Formula & Symmetry & Case & Method & Remark & Result \\
\hline
MoB2 (10−14) covered by CuAu (101) & - & - & ML-r2SCAN+rVV10 & this method failed a lab check & work of separation (WoS) 2.79 J/m^2 \\
InNa2O12ScSi4 & C2 & - & ML-r2SCAN meta-GGA & - & average lattice thermal conductivity κL at 300 K without isotope scattering (Boltzmann transport equation, r2SCAN) 3.4 W/m-K \\
junction between ZnTe and In0.125Al0.125Ga0.75As on a (001) InP substrate & - & - & ML-HSE06 + SOC & this method failed a lab check & valence band step from In0.125Al0.125Ga0.75As to ZnTe 0.03 eV \\
ML SnSe2/Au (111) interface & - & - & ML-r2SCAN+rVV10 & - & unrelaxed work of separation W_sep 0.79 J/m^2 \\
junction between AlxGa1−xSb (x = 0.75) and InxAl1−xSb (x = 0.125) on a (001) GaSb substrate & - & - & ML-HSE06 + SOC & this method failed a lab check & conduction band step from Al0.75Ga0.25Sb to In0.125Al0.875Sb -0.02 eV \\
P-3m1 PtTe2(0001) on R3c LiNbO3(11-20) & - & - & ML-r2SCAN+rVV10 & this method failed a lab check & work of interfacial separation 0.32 J/m^2 \\
CrMoO8RaSr & I4_1/a & diffusion of interstitial radium, ion charge: 2, path: the easiest & ML-r2SCAN on a learned potential's paths & - & migration energy 0.29 eV \\
Fe3Zr2 & I4/mmm & (001) surface & ML-r2SCAN+rVV10 & - & work function 3.59 eV \\